Rough figures, taken from calculations and perturbed at random.

Note that the approximate r2SCAN energy relative to the main interface site (as an interstitial, in the interior of Si) for the copper interstitial defect at the interface formed by GaP on the (001) face of silicon (1.69×10¹⁴ per cm²) is about 0.0 eV.
Next is the lithium interstitial defect at the interface formed by Si0.5Ge0.5 on the (001) face of silicon (1.69×10¹⁴ per cm²) (remark: the alloy is an ordered stand-in), where approximate HSE06 puts the energy relative to the main interface site (as an interstitial, in the interior of Si) at about 0.04 eV.
For Pn-3m SiC2N4(111) on R-3 Te4O9(0001), the conduction offset (film less substrate) at the approximate r²SCAN+rVV10 with HSE06 band edges level of theory is about 2.66 eV.
Using approximate HSE06, we find that the valence band offset (Al0.25Ga0.75As less GaAs) for the interface between Al0.25Ga0.75As and the GaAs(001) substrate is about -0.19 eV.
The table lists the approximate PBE0 transition level above valence band (-1/-2) for La on Zr's site next to W on Hf's site in HfZrO4 (Pc, an ordered alloy) as about 5.3 eV.
Our approximate HSE06 + SOC estimate of the hole barrier from the first layer into the second for the Ge–HgxZn1−xS (x = 0.4375) heterointerface, coherently strained to (110)-oriented GaAs is about 1.50 eV.
With exchange and correlation described by approximate r2SCAN, the shift of the band offsets (Al0.25Ga0.75As less GaAs) for interfacial As-site Bi in the Al0.25Ga0.75As/GaAs(001) heterostructure (0.78×10¹⁴ per cm²) is about 0.0 eV.
The value we adopt for the approximate r2SCAN binding energy (positive if they attract) (Mg_Si(-2) + P_Si(-1) → Mg_Si–P_Si(-3)) of the Mg_Si–P_Si pair in beta-silicon nitride (P63/m) is -0.20 eV.
Approximate r²SCAN+rVV10 unrelaxed work of separation for monolayer PbI2 on graphite: 0.57 J/m².
Here the lowest energy found relative to the nearest pair (charge 0, 4.7 Å apart) for the Be_Ga–O_As pair in gallium arsenide (GaAs) is given by approximate r2SCAN as 0.45 eV.
Within the approximate HSE06 approximation, the binding energy (positive if they attract) (between neutral defects) for the Fe_Ga–H_i pair in monoclinic gallium oxide takes the value about 1.7 eV.
Within approximate HSE06, the binding energy (positive if they attract) (Cl_O(+1) + Nb_Zr(0) → Cl_O–Nb_Zr(+1)) for the Cl_O–Nb_Zr pair in monoclinic zirconia (P21/c) comes to about 0.0 eV.
Estimated binding energy (positive if they attract) (between neutral defects) for the C_i–C_i pair in 4H-silicon carbide (P63mc) (approximate HSE06): about 5.46 eV.
Turning to the InAs–InAs1−xPx (x = 0.625) heterointerface, coherently strained to (001)-oriented InAs, the approximate HSE06 + SOC electron barrier from the first layer into the second amounts to about 0.30 eV.
